Crystal, Symmetry, Method, Electron effective mass m* [m0]
Cs2CuCdCl6, #139, ML-r2SCAN+rVV10, 4.3
Ac2Mg6NpPaN10, #14, "ML-r2SCAN+rVV10, without spin-orbit coupling, over all directions", 13.8
Ge3H8N2S2, #14, ML-r2SCAN+rVV10, 0.82
AlV2O6F·2H2O, #12, ML-r2SCAN+rVV10, 5.1
Rb2K2PdO4, #12, ML-r2SCAN, 11.8
K2BaSiTe4, #121, ML-r2SCAN+rVV10, 0.44
C5H5AlZnF4N, #15, ML-r2SCAN+rVV10, 5.2
Li2PdBr4, #12, ML-r2SCAN+rVV10, 1.14